Task: estimate the ML-DFT (r2SCAN) result for Ca4Y2O9 (P42/mbc).
Answer: shear modulus 51 GPa

Q: What does ML-DFT (r2SCAN) give for Al₂PdSr (Cmcm)?
A: The heat of formation is -0.66 eV per atom.

Q: What does ML-DFT (r2SCAN) give for TaNb2O6 (P42/mnm)?
A: The heat of formation is -2.84 eV per atom.

Q: What does ML-r²SCAN+rVV10 give for bilayer AgAsP2Se6 (remark: this method failed a lab check)?
A: The interlayer separation energy is 0.272 J m⁻².